Estimates, from a fitted model

# ML-estimated c lattice parameter [ångströms]; ML-estimated shear modulus μ [gigapascals]; ML-estimated linear thermal expansion coefficient [ppm/K]
P42/mnm Si3Sb is 7.57 39 5.8
tetragonal Cs(KTe)2 (I4/mmm) is 14.70 7.7 32
trigonal Ge2Sb2S5 (P-3m1) is 14.39 20 15
rhombohedral Cs4BeAs2 (R-3m) is 26.05 5.9 31
R-3c Ca0.28Cd0.72TiO3 is 12.13 90 10
trigonal SZnSn2 (P-3m1) is 10.62 23 10
trigonal Li3Ga2Mo5O16 (P-3m1) is 8.45 64 11
I4/m Ba0.21Sr1.79ZnWO6 is 7.65 53 11
tetragonal CaCuGe4S10 (P4/ncc) is 14.79 18 11
P-3m1 Rb3PrV2O8 is 7.63 23 20
tetragonal Ba3Fe2MoO9 (I4/m) is 9.41 67 11
hexagonal TbCdS (P-62m) is 9.08 38 14
tetragonal Ti0.491Yb0.491Nb0.118Al0.9 (P4/mmm) is 8.91 51 13
tetragonal Ce3Ni2B2F3 (I4/mmm) is 10.26 46 12
tetragonal EuCuBi2 (P4/nmm) is 9.65 20 19
tetragonal LaMg2B2Sb (I4/mmm) is 9.08 54 11
hexagonal GdGaCu4 (P6/mmm) is 5.53 51 15
I4/mmm Tb2FeNi4Ge2 is 8.63 54 13
tetragonal Ag2WSe4 (I-42m) is 10.82 10 14
tetragonal NaCoC2 (P4/mmm) is 6.39 34 17
tetragonal ZrIn (P4/nmm) is 7.11 56 11
tetragonal BaFBr0.52I0.48 (P4/nmm) is 8.73 18 26
tetragonal NbK2 (I4/mmm) is 14.82 3.8 38
P63/mmc EuIn2Hg2 is 8.25 19 22
I4/mmm Ge0.8Sn0.2 is 9.82 38 8
P63/mmc K2Sr3C3O9F2 is 6.76 25 19
tetragonal Ca2Fe7B8 (P42/m) is 5.04 100 11
tetragonal AuOs2P2 (I4/mmm) is 8.87 80 7.5
hexagonal HfNa (P63/mmc) is 10.45 14 24
tetragonal BaCu8SeO8 (I-4c2) is 11.10 22 15
P6/mmm TiB1.6O0.4 is 5.38 190 7.5
tetragonal HgNiSi3 (I4mm) is 12.49 51 12